Y18HfMo5O36 (space group P-3) was studied in ML-r2SCAN+U and HSE06, where its frequency of the most intense IR-active phonon equals 385 cm^-1.
Within ML-HSE06 + SOC, AlAs/InP on AlAs(001) is found to have an estimated band gap Eg of the first layer of 2.0 eV.
Within ML-DFT-r2SCAN, Mg2AlSbN4 (space group P21/c) is found to have an ωLO,max at Γ of 828 cm^-1.
Within ML-DFT-r2SCAN, FeHf2O4 (space group C2/c) is found to have an elastic constant C66 of 63 GPa.
Within ML-DFT-r2SCAN, MnAlIn4C4N11 (space group P42/mnm) is found to have a zero-point energy of 95 meV atom⁻¹.
Within ML-r2SCAN+rVV10, C16H12Cl2O2S (space group P-1) is found to have an estimated smallest direct gap of 3.3 eV.
Within ML-DFT-r2SCAN, Mg6Ga5Sb (space group Cmmm) is found to have an estimated E_gap with SO coupling of 0.0 eV.
Within ML-r2SCAN+rVV10, Bi2Ge3Te8 (space group C2/m) is found to have an E_form (SOC) of 0.0 eV atom⁻¹.
Within ML-r2SCAN+U, AgMnOGa4 (space group P-1) is found to have a spin polarization P at the Fermi energy of -3 %.
CsKLiVO4 (space group P3) was studied in ML-DFT-r2SCAN, where its elastic constant C12 equals 26 GPa.
the ZnP2(001) [P43212]/Zr3GeO8(001) [I-42m] heterojunction was studied in ML-r2SCAN+rVV10 with HSE06 band edges, where its conduction band offset of the film with respect to the substrate equals -0.3 eV.
Within ML-r2SCAN+U shifted to the HSE06 gap, RbFeCu3NiF14 (space group Cm) is found to have a birefringence Δn at 589 nm of 0.5.
LiGe2As3 (space group Cc) was studied in ML-r2SCAN+rVV10, where its energy separation to the next conduction band equals 0.4 eV.
BaInAl2 (space group Cmcm) was studied in ML-DFT-r2SCAN, where its Poisson's ratio ν equals 0.22.
Within ML-DFT-r2SCAN, CoRu3 (space group Pmmn) is found to have an elastic constant C44 of 144 GPa.
Hf2Sn3S10 (space group C2/m) (at a temperature of 300 K) was studied in ML-r2SCAN+rVV10, where its lattice thermal diffusivity αL equals 2.6 mm²/s.
Ta on Nb's site in Sr2DyNbO6 (space group P21/c) (in the growth that favours it most) was studied in ML-r2SCAN with HSE06 band edges (remark: further charges may be stable), where its energy of formation for net charge -1 with the electron chemical potential at the VBM equals 4.6 eV.
CsPd2O3 (space group R-3m) (at 300 K) was studied in ML-DFT-r2SCAN, where its 90% thermal conductivity accumulation frequency equals 276 cm^-1.
Within ML-r2SCAN+rVV10, amorphous Al48Y45Si7 oxide (remark: a learned potential made the glass) is found to have an average cation CN of 5.3.
Within ML-r2SCAN+U, CuNiO2 (space group C2/m) is found to have an elastic modulus (E) of 188 GPa.
Within ML-r2SCAN+rVV10, Mn2TaS6 (space group C2/m) is found to have a Debye temp. of 255 K.
Within ML-r2SCAN+rVV10, Ga3BS6 (space group Cmc21) is found to have a hole DOS mass mdh of 2.7 m0.
Cs2PbThS4 (space group P2/m) was studied in ML-r2SCAN+rVV10 shifted to the HSE06 gap, where its direct absorption edge (α = 1 μm⁻¹) equals 3.2 eV.
Within ML-DFT-r2SCAN, NiNbW3Hg (space group P4/nmm) is found to have a calculated density of 15 g/cm³.